Approximate values from a learned model

Task: estimate the ML-r²SCAN+rVV10 result for trigonal As$_2$Se$_7$ in #162.
Answer: bulk modulus B$_0$ 37.4 GPa

Task: estimate the ML-HSE06 result for orthorhombic GaMg$_3$P$_3$ in #64.
Answer: estimated bandgap 1.64 eV

Task: estimate the ML-r²SCAN result for cubic AsO$_4$V in #217.
Answer: high-frequency relative permittivity 3.19

Q: What does ML-r²SCAN+U+rVV10 give for tetragonal CdFeI$_4$ in #82 (300 K)?
A: The isotopically pure lattice thermal conductivity is 0.62 W m-1 K-1.

Q: What does ML-r²SCAN+rVV10 give for La–Ti–Si–O glass (17.4 at.% La, 14.9 at.% Ti, 4 at.% Si and 63.8 at.% O) (remark: a learned potential made the glass)?
A: The modulus of elasticity is 90 GPa.

Q: What does ML-r²SCAN+rVV10 with HSE06 band edges give for monolayer Sb$_2$Te$_3$ contacted by ZrSiTe (remark: this method failed a lab check)?
A: The Schottky barrier Φ$_n$ is 0.39 eV.

Q: What does ML-r²SCAN give for amorphous Si74Sr23Ti3 oxide (remark: a learned potential made the glass)?
A: The ΔE$_f$ is -3.03 eV per atom.

Task: estimate the ML-r²SCAN result for rhombohedral Ag$_3$La$_4$Mg in #160.
Answer: modulus of rigidity (G) 13.4 GPa

Task: estimate the ML-r²SCAN+U, with HSE06's ε∞ result for rhombohedral O$_6$Sn$_3$W in #148.
Answer: static dielectric constant ε$_0$ 38.9

Q: What does ML-r²SCAN+rVV10 give for the KTaO$_3$ (110)/Cu (001) interface (remark: this method failed a lab check)?
A: The ideal work of separation (W$_{sep}$) is 0.92 J/m².

Q: What does ML-r²SCAN give for tetragonal Al$_2$Ni$_9$Ti in #123?
A: The heat of formation is -0.44 eV per atom.

Q: What does ML-GW (G0W0@r²SCAN) give for orthorhombic Be$_4$MnO$_5$ in #31?
A: The estimated bandgap is 5.35 eV.

Q: What does ML-r²SCAN give for the (100) surface of Ni2VZn in Fm-3m?
A: The γ$_{surf}$ is 2.49 J/m².

Task: estimate the ML-r²SCAN+rVV10 result for rhombohedral YOF (0001) deposited on monoclinic Ba$_2$Bi$_2$O$_5$ (10$\bar{1}$) (remark: this method failed a lab check).
Answer: separation work 0.40 J/m²

Task: estimate the ML-r²SCAN+U result for orthorhombic Ag$_2$Al$_2$F$_{14}$FeRa$_2$ in #53 (remark: without LO-TO splitting).
Answer: highest-frequency Γ mode without LO–TO splitting 647 1/cm

Task: estimate the ML-r²SCAN+D3 result for amorphous As17Ge5Te61Se17 (remark: a learned potential made the glass).
Answer: ΔE$_f$ 0.07 eV per atom

Q: What does ML-r²SCAN give for Sr2ZnMoN4 in Pmn21 (remark: without LO-TO splitting)?
A: The highest-frequency Γ mode without LO–TO splitting is 876 1/cm.

Task: estimate the ML-r²SCAN+rVV10 result for CaCu5-type ThIr$_5$ (0001) deposited on tetragonal CuScO$_2$ (101) (remark: this method failed a lab check).
Answer: separation work 2.65 J/m²

Task: estimate the ML-r²SCAN+rVV10 result for orthorhombic ordered NaSn$_{0.5}$Ge$_{0.5}$As in #26.
Answer: bulk modulus B$_0$ 34.4 GPa

Task: estimate the ML-r²SCAN+rVV10 with HSE06 band edges result for Re(0001) on SrSnO3(001) (orthorhombic perovskite structure).
Answer: Schottky barrier Φ$_n$ 0.13 eV

Task: estimate the ML-r²SCAN result for the (001) surface plane of monoclinic IrSeSn in #4.
Answer: IP 5.09 eV

Q: What does ML-r²SCAN give for Nb$_3$Ir/c-BN (001)?
A: The interface energy is 3.65 J/m².

Q: What does ML-HSE06 + SOC give for the ZnSe–AlGaP (Al content 25%) heterointerface, strained to GaAs (001) (remark: this method failed a lab check)?
A: The valence band offset ΔE$_v$ (positive if lower in Al$_{0.25}$Ga$_{0.75}$P) is -0.46 eV.

Q: What does ML-r²SCAN give for the (13$\bar{3}$) surface plane of monoclinic GaGeNPd in #9?
A: The vacuum work function is 4.70 eV.